These calculated values have been blurred a little, so none is exact

wurtzite GaN, C_N-Mg_Ga pair; approximate HSE06; +4/+2 level relative to the VBM 0.75 eV
diamond-cubic Ge, gallium on the germanium site next to sulfur substituting for germanium; approximate HSE06; 0/-1 thermodynamic level (from VBM) 0.9 eV
rock-salt MgO, complex of Ti at a Mg site and the O vacancy; approximate HSE06; ε(0/-1) − E_V 6.52 eV
2H-WSe2 [P63/mmc], one P atom in place of a host Se atom as a nearest neighbour of Mo substituting for W; approximate HSE06; thermodynamic charge transition level (0/-1) from the valence band -0.21 eV